{"compound": "In3Sn8Bi4Pd3", "space_group": "R3", "method": "ML-r2SCAN+rVV10", "elastic stiffness constant C13 [GPa]": 48}
{"compound": "monoclinic AgUS₃", "space_group": "C2/m, #12", "system": "missing Ag atom", "method": "ML-r2SCAN with HSE06 band edges", "remark": "further charges may be stable", "E_CBM - E(−1/0) [eV]": 1.42}